Output of a DFT surrogate for real and hypothetical materials:

We ran ML-r2SCAN+rVV10 on a Cr (110) coating on BeO (11−20) (remark: this method failed a lab check) and found that its interfacial work of separation is 1.11 J m-2.
When a Li (110) coating on NaTaO3 (010) is calculated with ML-r2SCAN+rVV10 (remark: this method failed a lab check), the interfacial work of separation is 0.93 J m-2.
We ran ML-r2SCAN+rVV10 on a Tl (0001) coating on LiF (110) (remark: this method failed a lab check) and found that its interfacial work of separation is 0.33 J m-2.
When La(001) on BaO-ended BaZrO3(001) (cubic perovskite structure) is calculated with ML-r2SCAN+rVV10 (remark: this method failed a lab check), the interfacial work of separation is 1.07 J m-2.
When a Co (0001) coating on Al-terminated Ta2AlC (0001) is calculated with ML-r2SCAN+rVV10 (remark: this method failed a lab check), the interfacial work of separation is 4.13 J m-2.
We ran ML-r2SCAN+rVV10 on AgMg(110) on Ta-ended Ta2N(10−11) (ε-Fe2N structure) (remark: this method failed a lab check) and found that its interfacial work of separation is 3.02 J m-2.
When a Tl (0001) coating on Sr-terminated SrZrO3 (101) is calculated with ML-r2SCAN+rVV10 (remark: this method failed a lab check), the interfacial work of separation is 0.59 J m-2.
When Mo(110) on La-ended La2SiO5(010) (X1 oxyorthosilicate structure) is calculated with ML-r2SCAN+rVV10 (remark: this method failed a lab check), the interfacial work of separation is 1.34 J m-2.
When Ta(110) on BaWO4(001) (scheelite structure) is calculated with ML-r2SCAN+rVV10 (remark: this method failed a lab check), the interfacial work of separation is 1.56 J m-2.
When an Ir (001) coating on YSi (010) is calculated with ML-r2SCAN+rVV10 (remark: this method failed a lab check), the interfacial work of separation is 4.20 J m-2.
When an Al (001) coating on TiO2-terminated SrTiO3 (001) is calculated with ML-r2SCAN+rVV10 (remark: this method failed a lab check), the interfacial work of separation is 1.40 J m-2.
When a Ba (110) coating on VC (001) is calculated with ML-r2SCAN+rVV10 (remark: this method failed a lab check), the interfacial work of separation is 1.54 J m-2.
When an Ir (111) coating on Al-terminated Ti2AlN (0001) is calculated with ML-r2SCAN+rVV10 (remark: this method failed a lab check), the interfacial work of separation is 5.01 J m-2.
We ran ML-r2SCAN+rVV10 on a Pt (111) coating on IrSi (011) (remark: this method failed a lab check) and found that its interfacial work of separation is 3.79 J m-2.
When a Mg (0001) coating on CaF2 (111) is calculated with ML-r2SCAN+rVV10 (remark: this method failed a lab check), the interfacial work of separation is 0.30 J m-2.
We ran ML-r2SCAN+rVV10 on a TiAl (101) coating on WO3 (001) (remark: this method failed a lab check) and found that its interfacial work of separation is 2.30 J m-2.
When a Cd (0001) coating on baddeleyite-structured HfO2 (−111) is calculated with ML-r2SCAN+rVV10 (remark: this method failed a lab check), the interfacial work of separation is 0.56 J m-2.
When a Cr (110) coating on Li2CO3 (001) is calculated with ML-r2SCAN+rVV10 (remark: this method failed a lab check), the interfacial work of separation is 0.50 J m-2.
We ran ML-r2SCAN+rVV10 on Ir(001) on VC(001) (rock salt structure) (remark: this method failed a lab check) and found that its interfacial work of separation is 3.91 J m-2.
When a TiN (001) coating on SrO-terminated SrTiO3 (001) is calculated with ML-r2SCAN+rVV10 (remark: this method failed a lab check), the interfacial work of separation is 0.78 J m-2.
We ran ML-r2SCAN+rVV10 on a K (110) coating on LaInO3 (001) (remark: this method failed a lab check) and found that its interfacial work of separation is 0.80 J m-2.
When a Ca (111) coating on La2SiO5 (100) is calculated with ML-r2SCAN+rVV10 (remark: this method failed a lab check), the interfacial work of separation is 1.05 J m-2.
When Re(0001) on TiSi2(111) (C49 structure) is calculated with ML-r2SCAN+rVV10 (remark: this method failed a lab check), the interfacial work of separation is 4.11 J m-2.
We ran ML-r2SCAN+rVV10 on a Zn (0001) coating on K-terminated KMgF3 (001) (remark: this method failed a lab check) and found that its interfacial work of separation is 0.28 J m-2.